Estimated by a model fitted to DFT

| Crystal | Functional | Work of separation [J/m²] |
|---|---|---|
| Pm-3m AuZn(111) on P63/mmc Cd(0001) | ML-predicted r2SCAN+rVV10 | 1.58 |